Output of a DFT surrogate for materials that may not exist (not first-principles results).

[ML-r2SCAN] Y2Ga2Sn in P4/mbm: atomization energy per atom = 4.14 eV per atom
[ML-r2SCAN] Sr2ThNbNiO7 in P-62m: atomization energy per atom = 6.31 eV per atom
[ML-r2SCAN] Ca3Pd4Ge4 in Immm: atomization energy per atom = 4.26 eV per atom
[ML-r2SCAN+rVV10] Na2PbZrSe4 in P2/m: atomization energy per atom = 4.02 eV per atom
[ML-r2SCAN] Ba8Y3Si4Sb21 in R-3m: atomization energy per atom = 3.62 eV per atom
[ML-r2SCAN] Zr4Co2In4Al in Cmmm: atomization energy per atom = 4.52 eV per atom
[ML-r2SCAN] SrOsO3 in Pnma: atomization energy per atom = 5.63 eV per atom
[ML-r2SCAN] Zr6Ga in R-3: atomization energy per atom = 5.42 eV per atom
[ML-r2SCAN+rVV10] ZrSiHg6O4F12 in C2/m: atomization energy per atom = 3.73 eV per atom
[ML-r2SCAN] Ba3Tl2O5ClF in P-1: atomization energy per atom = 4.43 eV per atom
[ML-r2SCAN+rVV10] Y2O2BrCl in Pmm2: atomization energy per atom = 6.22 eV per atom
[ML-r2SCAN] Ba2Cu2RhF12 in P-1: atomization energy per atom = 4.35 eV per atom
[ML-r2SCAN+rVV10] RbYSnAt6 in P-1: atomization energy per atom = 3.05 eV per atom
[ML-r2SCAN] Y5Hf3NiAuC3 in R-3m: atomization energy per atom = 6.04 eV per atom
[ML-r2SCAN] Rb4NaLiIn2H12 in Pnma: atomization energy per atom = 2.16 eV per atom
[ML-r2SCAN] TiV28 in I-43m: atomization energy per atom = 4.66 eV per atom
[ML-r2SCAN+rVV10] NaOsH2Br8 in P-1: atomization energy per atom = 2.70 eV per atom
[ML-r2SCAN] ScAu5 in F-43m: atomization energy per atom = 3.81 eV per atom
[ML-r2SCAN] NiB4SbPtO2 in R3m: atomization energy per atom = 5.66 eV per atom
[ML-r2SCAN] ZrRhRu in Cm: atomization energy per atom = 6.40 eV per atom
[ML-r2SCAN+rVV10] C17H15BrN2Te5 in P-1: atomization energy per atom = 4.75 eV per atom
[ML-r2SCAN] Ba4CaZnO4F4 in I4/mmm: atomization energy per atom = 5.14 eV per atom
[ML-r2SCAN+rVV10] ScU3NiSe6O29 in P-1: atomization energy per atom = 4.78 eV per atom
[ML-r2SCAN] SrHf3Sb4 in Fmmm: atomization energy per atom = 4.60 eV per atom
[ML-r2SCAN] Ca2YSnN3 in Pnma: atomization energy per atom = 4.75 eV per atom
[ML-r2SCAN] Ti2Cr3Ni3BiSb6 in I-4m2: atomization energy per atom = 3.67 eV per atom
[ML-r2SCAN] Y4TiO4Se4 in C2/m: atomization energy per atom = 6.16 eV per atom
[ML-r2SCAN] NiRh3Sn2 in P4bm: atomization energy per atom = 4.90 eV per atom
[ML-r2SCAN] SbRh2Pt6 in C2/m: atomization energy per atom = 5.36 eV per atom
[ML-r2SCAN+rVV10] Pd3AuTe6 in R3: atomization energy per atom = 3.39 eV per atom
[ML-r2SCAN+rVV10] SrLaGaS4 in Pnma: atomization energy per atom = 5.01 eV per atom
[ML-r2SCAN] Zn6GeB3O9F7 in R-3c: atomization energy per atom = 4.76 eV per atom